A fitted model's guesses for possibly hypothetical materials:

[ML-r²SCAN+rVV10] tetragonal Na1 Ni1 Se1 (P4/nmm, No. 129) (remark: without LO-TO splitting): highest Γ-point phonon frequency = 254 1/cm
[ML-r2SCAN meta-GGA] cubic Cs2 F7 Pd1 Rb1 (P-43m, No. 215) (remark: without LO-TO splitting): highest Γ-point phonon frequency = 578 1/cm
[ML-r2SCAN meta-GGA] trigonal As10 Au7 Br1 (P-31m, No. 162) (remark: without LO-TO splitting): highest Γ-point phonon frequency = 274 1/cm
[ML-r2SCAN meta-GGA] TiTa14Cr (Cmmm) (remark: without LO-TO splitting): highest Γ-point phonon frequency = 236 1/cm